Estimates for ideal, clean interfaces

With surrogate r2SCAN+rVV10, we obtain for P6₃/mmc Mo₂GaC (0001) with a Fd3̄m ScNi₂ (111) overlayer a work of separation per unit area of 4.96 J/m². With surrogate r2SCAN+rVV10, we obtain for Fm-3m CoSi2(111) on P6/mmm YB2(10-11) a work of separation per unit area of 2.61 J/m². Calculations on P4̄m2 InGaAs₂ (100) [zincblende (110)] with a P6/mmm LaCu₂ (101̄0) overlayer with surrogate r2SCAN+rVV10 (remark: this method failed a lab check: work of separation) yield a work of separation per unit area of 2.02 J/m². Calculations on P4/mmm FePt(101) on Cmcm FeAl6(111) with surrogate r2SCAN+rVV10 yield a work of separation per unit area of 3.59 J/m². Calculations on Pm-3m BaSnO3(100) on Fm-3m LiH(100) with surrogate r2SCAN+rVV10 yield a work of separation per unit area of 1.62 J/m². With surrogate r2SCAN+rVV10, we obtain for I4/mmm TiH₂ (101) with a P6₃/mmc Mg (101̄0) overlayer a work of separation per unit area of 1.66 J/m². Calculations on R3̄m NaRhO₂ (101̄4) with a P4₂/mnm NiF₂ (100) overlayer with surrogate r2SCAN+rVV10 yield a work of separation per unit area of 0.97 J/m². Calculations on Fm-3m InTe(100) on F-43m SiC(100) with surrogate r2SCAN+rVV10 (remark: this method failed a lab check: work of separation) yield a work of separation per unit area of 2.72 J/m². Calculations on Ibam Ba₂ZnBi₂ (011) with a Pnma ZrGe (010) overlayer with surrogate r2SCAN+rVV10 (remark: this method failed a lab check: work of separation) yield a work of separation per unit area of 1.27 J/m². With surrogate r2SCAN+rVV10, we obtain for K (110)/HfSiO₄ (100) (zircon type) (remark: this method failed a lab check: a work of adhesion's change between two substrates) an interface separation energy of 0.69 J/m². With surrogate r2SCAN+rVV10, we obtain for P6₃/mmc Nb₂GaC (0001) with a P6̄m2 TaN (101̄1) overlayer a work of separation per unit area of 4.84 J/m². Calculations on Immm Li₂PdO₂ (001) with a Fm3̄m DyH₂ (110) overlayer with surrogate r2SCAN+rVV10 (remark: this method failed a lab check: work of separation) yield a work of separation per unit area of 1.4 J/m². With surrogate r2SCAN+rVV10, we obtain for Pnma Ca₃SiO (100) with a Pa3̄ MgSe₂ (100) overlayer a work of separation per unit area of 1.55 J/m². With surrogate r2SCAN+rVV10, we obtain for I41/amd TaBO4(110) on I-4 InPS4(100) a work of separation per unit area of 0.83 J/m². With surrogate r2SCAN+rVV10, we obtain for Pnma YCuS₂ (100) with a P6₃/mmc Mg (0001) overlayer (remark: this method failed a lab check: work of separation) a work of separation per unit area of 0.62 J/m². With surrogate r2SCAN+rVV10, we obtain for NiAl (110)/BaO-terminated BaSnO₃ (001) (cubic perovskite type) (remark: this method failed a lab check: a work of adhesion's change between two substrates) an interface separation energy of 0.93 J/m².